Approximate values from a learned model for materials that may not exist:

compound & symmetry & functional & result \\
\hline
Cs$_{3}$TaP$_{8}$ & I4/mcm, #140 & ML-HSE06 with spin-orbit coupling where it matters, averaged at 300 K, over all directions & average effective mass of holes with the HSE06 hybrid functional 2.05 mₑ \\
C$_{2}$H$_{12}$O$_{4}$S & Imm2, #44 & ML-r²SCAN+rVV10 & hole mass 6.1 mₑ \\
Cs2TlInF6 & Fm-3m & ML-r2SCAN & hole mass 1.09 mₑ \\
Mn$_{14}$Fe$_{7}$W$_{7}$SO$_{44}$ & R3, #146 & ML-r2SCAN & hole mass 18.3 mₑ \\
Pb2IBrF2 & P4mm & ML-r²SCAN+U & hole mass 1.12 mₑ \\
Ba$_{2}$LaAuO$_{6}$ & Fm$\bar{3}$m, #225 & ML-r2SCAN & hole mass 2.84 mₑ \\
InSnSiN$_{3}$ & Pmn2$_{1}$, #31 & ML-r²SCAN+rVV10 & hole mass 0.82 mₑ \\
Pb$_{2}$CaO$_{2}$ICl & Cm, #8 & ML-r²SCAN+rVV10 & hole mass 1.34 mₑ \\
CsCo(SeO4)2 & P-1 & ML-r²SCAN+U & hole mass 7.2 mₑ \\
C$_{13}$H$_{13}$ClN$_{2}$O$_{3}$ & P2$_{1}$, #4 & ML-r²SCAN+rVV10 & hole mass 10.2 mₑ \\
Na2NpZrO6 & P21/c & ML-r2SCAN & hole mass 19.2 mₑ \\
InP6Sb3O24 & R3 & ML-r²SCAN+U & hole mass 15.6 mₑ \\